ML-r2SCAN+rVV10 predicts that KSrTiTaO6 (P-1) has a m_e* of 0.63 m₀. ML-r2SCAN+U predicts that ThZn12GaC3O4 (R-3m) has a predicted energy gap of 0.00 eV. ML-HSE06 hybrid DFT gives interstitial hydrogen (H_i) in Zn2Sn2As3P (C2) (remark: further charges may be stable) an E(+1/0) - E_VBM of 0.93 eV. ML-r2SCAN+rVV10 predicts that Cs3SbTe4 (I-43m) has a predicted energy gap of 0.98 eV. ML-HSE06 with spin–orbit coupling predicts that Si0.09375Ge0.90625/In0.6875Al0.125Ga0.1875As on GaAs(001) (remark: this method failed a lab check) has a barrier height for electrons going from Si0.09375Ge0.90625 to In0.6875Al0.125Ga0.1875As of -0.34 eV. ML-HSE06 hybrid DFT gives Ga2AsP(101) (P-4m2) (from the bulk band edges) an ionisation energy of 5.29 eV. ML-r2SCAN meta-GGA gives InBi deposited on Si(001), with interfacial Ga an energy per unit interface area of 0.61 J m⁻². ML-r2SCAN meta-GGA gives Ti9Nb19Si6Sb6P2 (P1) a compression modulus of 169 GPa.